Estimates, from a fitted model

Columns: ML-estimated thermal conductivity λ [W/(m K)]; ML-estimated volume per atom [Å³]; ML-estimated enthalpy of formation from the elements [eV atom⁻¹]; ML-estimated bulk modulus [gigapascals]; ML-estimated melting temperature [K]
Ti0.51Ge0.49O2, 4.94, 10.06, -2.6, 215, 1600
Ca0.7125Ba0.2375O, 4.48, 15.63, -3.2, 99, 2500
C2La2O7, 2.15, 12.77, -2.8, 90, 1500
BCl11MnNa6, 0.94, 23.2, -1.9, 22.6, 640
cubic Si3As0.1113N3.5987O0.22 [No. 227], 21.9, 9.81, -1.2, 247, 1900
InK3S3, 1.24, 29.9, -1.3, 21.7, 1100
Te3Y4, 2.19, 28.8, -1.4, 58, 1900
BaO4Tl2, 1.80, 15.74, -1.5, 111, 1400
ZnGeO2.1Se0.9, 3.15, 17.65, -1.5, 49.8, 1200
AgBiTe11Yb6, 0.69, 31.2, -1.2, 47.5, 1400
Eu0.59Sr0.41O, 2.30, 17.17, -3.2, 95, 2200
BiNiOTe, 8.3, 19.29, -0.63, 66, 1100
orthorhombic GaK5S4 [No. 61], 1.33, 28.5, -1.4, 23.1, 1100
Mg2Sn0.9Si0.1, 4.24, 25.4, -0.25, 43.2, 1100
LaCu0.375Ni0.875As2, 7.3, 19.76, -0.9, 92, 1500
FPbS3SbSr, 0.72, 23.8, -1.4, 35.3, 1100